# A fitted model's guesses for possibly hypothetical materials (not simulated directly)

Task: estimate the ML-r2SCAN+rVV10 result for amorphous 54.7SiO2·16.3La2O3·29.1TiO2 (remark: a learned potential made the glass).
Answer: energy of formation -3.3 eV per atom

Task: estimate the ML-r2SCAN+rVV10 result for amorphous Si37In34Se29 (remark: a learned potential made the glass).
Answer: energy of formation -0.2 eV per atom

Q: What does ML-r2SCAN+rVV10 give for amorphous Si61N27H12 at 3.156 g/cm³ (remark: a learned potential made the glass)?
A: The energy of formation is -0.2 eV per atom.

Q: What does ML-r2SCAN+rVV10 give for a-Ti87N6H7 (density 2.151 g/cm³) (remark: a learned potential made the glass)?
A: The energy of formation is -0.1 eV per atom.

Task: estimate the ML-r2SCAN+rVV10 result for a-Ga35La17Ge22Se26 (remark: a learned potential made the glass).
Answer: energy of formation -0.7 eV per atom

Q: What does ML-r2SCAN+rVV10 give for amorphous 63SiO2·24Sc2O3·13La2O3 (remark: a learned potential made the glass)?
A: The energy of formation is -3.4 eV per atom.

Q: What does ML-r2SCAN+rVV10 give for amorphous 54.8TeO2·19.4ZnO·18.3SiO2·7.5In2O3 (remark: a learned potential made the glass)?
A: The energy of formation is -1.6 eV per atom.

Task: estimate the ML-r²SCAN result for amorphous Ti75Hf14Co4B7 alloy (remark: a learned potential made the glass).
Answer: energy of formation 0.0 eV per atom

Q: What does ML-r2SCAN+rVV10 give for a-Ta8Ge50Te13Se29 (remark: a learned potential made the glass)?
A: The energy of formation is -0.1 eV per atom.

Task: estimate the ML-r2SCAN+rVV10 result for a-Sc29S71 (remark: a learned potential made the glass).
Answer: energy of formation -1.4 eV per atom

Task: estimate the ML-r2SCAN+rVV10 result for amorphous Se43Sn31Bi26 oxide (remark: a learned potential made the glass).
Answer: energy of formation -1.4 eV per atom

Q: What does ML-r2SCAN+rVV10 give for amorphous 92TiO2·8BaO (remark: a learned potential made the glass)?
A: The energy of formation is -3.3 eV per atom.

Q: What does ML-r²SCAN give for amorphous Fe35Ta19Co17B29 alloy (remark: a learned potential made the glass)?
A: The energy of formation is -0.1 eV per atom.

Q: What does ML-r2SCAN+rVV10 give for a-Si59C11H30 (density 1.803 g/cm³) (remark: a learned potential made the glass)?
A: The energy of formation is 0.2 eV per atom.

Q: What does ML-r2SCAN+rVV10 give for amorphous 46.8Ta2O5·38.7GeO2·14.5Ga2O3 (remark: a learned potential made the glass)?
A: The energy of formation is -2.6 eV per atom.

Task: estimate the ML-r²SCAN result for amorphous Fe72Nb14Co7P7 alloy (remark: a learned potential made the glass).
Answer: energy of formation 0.0 eV per atom

Q: What does ML-r2SCAN+rVV10 give for amorphous Zr88Si12 alloy (density 3.020 g/cm³) (remark: a learned potential made the glass)?
A: The energy of formation is 0.1 eV per atom.

Task: estimate the ML-r2SCAN+rVV10 result for amorphous Zr82Al18 oxide (remark: a learned potential made the glass).
Answer: energy of formation -3.6 eV per atom

Task: estimate the ML-r2SCAN+rVV10 result for amorphous Fe96Ta4 oxide (remark: a learned potential made the glass).
Answer: energy of formation -2.1 eV per atom

Task: estimate the ML-r²SCAN result for a-La74Nb7B14N5 (remark: a learned potential made the glass).
Answer: energy of formation -0.1 eV per atom

Task: estimate the ML-r2SCAN+rVV10 result for amorphous Si50Nb50 oxynitride with 64% N (remark: a learned potential made the glass).
Answer: energy of formation -1.7 eV per atom

Task: estimate the ML-r2SCAN+rVV10 result for amorphous W92Zr8 oxynitride with 77% N (remark: a learned potential made the glass).
Answer: energy of formation -1.0 eV per atom

Q: What does ML-r2SCAN+rVV10 give for amorphous 67.5SnO2·23.2In2O3·9.3Ga2O3 (remark: a learned potential made the glass)?
A: The energy of formation is -1.8 eV per atom.

Q: What does ML-r2SCAN+rVV10 give for a-Si0.57Ba0.23La0.13W0.07O1.403N0.248 (remark: a learned potential made the glass)?
A: The energy of formation is -2.9 eV per atom.